amorphous Zn49Ni26Si25 oxide / ML-r²SCAN+rVV10 (remark: a learned potential made the glass) / formation energy: -2.1 eV/atom
amorphous Zr67C33 at 1.886 g/cm³ / ML-r²SCAN+rVV10 (remark: a learned potential made the glass) / formation energy: -0.3 eV/atom
amorphous Ge86Pb14 oxide / ML-r²SCAN+rVV10 (remark: a learned potential made the glass) / formation energy: -1.7 eV/atom
amorphous Ge27Sb6Si7Te60 / ML-r²SCAN+rVV10 (remark: a learned potential made the glass) / formation energy: 0.0 eV/atom
glassy Al₀.₇₇Ge₀.₁₆B₀.₀₇O₁.₀₁₆N₀.₃₇₆ / ML-r²SCAN+rVV10 (remark: a learned potential made the glass) / formation energy: -2.4 eV/atom
glassy 93TeO₂·7Al₂O₃ / ML-r²SCAN+rVV10 (remark: a learned potential made the glass) / formation energy: -1.3 eV/atom
glassy 75Al₂O₃·17.3B₂O₃·7.7CaO / ML-r²SCAN+rVV10 (remark: a learned potential made the glass) / formation energy: -3.1 eV/atom
glassy 47.7In₂O₃·25SnO₂·18.8ZnO·8.6La₂O₃ / ML-r²SCAN+rVV10 (remark: a learned potential made the glass) / formation energy: -2.0 eV/atom